Output of a DFT surrogate for known or invented materials (not calculations).

1. a-GaGeSe (atomic ratio Ga:Ge:Se = 10:35:55): ML-r²SCAN+rVV10 (remark: a learned potential made the glass) Young's modulus of elasticity 29 GPa
2. a-Ta–La–Si–O (21.3 at.% Ta, 6.5 at.% La, 3.1 at.% Si and 69.1 at.% O): ML-r²SCAN+rVV10 (remark: a learned potential made the glass) Young's modulus of elasticity 83 GPa
3. amorphous Ge24Ga14Sb62: ML-r²SCAN+rVV10 (remark: a learned potential made the glass) Young's modulus of elasticity 44 GPa
4. amorphous Mo48Ga32In20 oxide: ML-r²SCAN+rVV10 (remark: a learned potential made the glass) Young's modulus of elasticity 58 GPa
5. a-GePTe (atomic ratio Ge:P:Te = 16:7:77): ML-r²SCAN+rVV10 (remark: a learned potential made the glass) Young's modulus of elasticity 20 GPa
6. amorphous C55B40H5 at 2.500 g/cm³: ML-r²SCAN+rVV10 (remark: a learned potential made the glass) Young's modulus of elasticity 337 GPa
7. amorphous Sr60Y40 oxide: ML-r²SCAN+rVV10 (remark: a learned potential made the glass) Young's modulus of elasticity 66 GPa
8. a-GeSiSe (atomic ratio Ge:Si:Se = 14:30:56): ML-r²SCAN+rVV10 (remark: a learned potential made the glass) Young's modulus of elasticity 22 GPa
9. a-Sn–In–Zn–O (21.3 at.% Sn, 12.7 at.% In, 2.2 at.% Zn and 63.8 at.% O): ML-r²SCAN+rVV10 (remark: a learned potential made the glass) Young's modulus of elasticity 120 GPa
10. a-SnSiTeSe (atomic ratio Sn:Si:Te:Se = 32:3:10:55): ML-r²SCAN+rVV10 (remark: a learned potential made the glass) Young's modulus of elasticity 23 GPa
11. a-AsSbSe (atomic ratio As:Sb:Se = 32:35:33): ML-r²SCAN+rVV10 (remark: a learned potential made the glass) Young's modulus of elasticity 24 GPa
12. a-La–Al–B–O (29.6 at.% La, 8.8 at.% Al, 1.6 at.% B and 60 at.% O): ML-r²SCAN+rVV10 (remark: a learned potential made the glass) Young's modulus of elasticity 82 GPa
13. a-ZnGaSeS (atomic ratio Zn:Ga:Se:S = 16:9:6:69): ML-r²SCAN+rVV10 (remark: a learned potential made the glass) Young's modulus of elasticity 22 GPa
14. amorphous W77Ag23 oxide: ML-r²SCAN+rVV10 (remark: a learned potential made the glass) Young's modulus of elasticity 39 GPa
15. a-AsSbSeS (atomic ratio As:Sb:Se:S = 13:25:14:48): ML-r²SCAN+rVV10 (remark: a learned potential made the glass) Young's modulus of elasticity 18 GPa
16. amorphous Si74B26 oxynitride with 36% N: ML-r²SCAN+rVV10 (remark: a learned potential made the glass) Young's modulus of elasticity 105 GPa
17. CoFeC metallic glass (atomic ratio Co:Fe:C = 48:48:4): ML-r²SCAN (remark: a learned potential made the glass; the modulus is about 15% above a fully relaxed glass's) Young's modulus of elasticity 157 GPa
18. amorphous Hf90Ba10 oxynitride with 41% N: ML-r²SCAN+rVV10 (remark: a learned potential made the glass) Young's modulus of elasticity 138 GPa
19. a-GeSeS (atomic ratio Ge:Se:S = 3:38:59): ML-r²SCAN+rVV10 (remark: a learned potential made the glass) Young's modulus of elasticity 11 GPa
20. a-Hf–W–Ba–O (17.9 at.% Hf, 9 at.% W, 5.1 at.% Ba and 67.9 at.% O): ML-r²SCAN+rVV10 (remark: a learned potential made the glass) Young's modulus of elasticity 75 GPa
21. a-Al–Ba–Y–O (25.9 at.% Al, 8.8 at.% Ba, 7.1 at.% Y and 58.2 at.% O): ML-r²SCAN+rVV10 (remark: a learned potential made the glass) Young's modulus of elasticity 87 GPa
22. amorphous Si58Fe25Ga17: ML-r²SCAN (remark: a learned potential made the glass; the modulus is about 15% above a fully relaxed glass's) Young's modulus of elasticity 135 GPa
23. a-GeTeSe (atomic ratio Ge:Te:Se = 5:17:78): ML-r²SCAN+rVV10 (remark: a learned potential made the glass) Young's modulus of elasticity 14 GPa
24. a-W–Ti–Hf–O (14.5 at.% W, 8.8 at.% Ti, 5.1 at.% Hf and 71.5 at.% O): ML-r²SCAN+rVV10 (remark: a learned potential made the glass) Young's modulus of elasticity 58 GPa